| Crystal | Space group | Method | RI at 589 nm |
|---|---|---|---|
| orthorhombic CsY2Br7 | Pnma | ML-r2SCAN+U shifted to the HSE06 gap | 1.87 |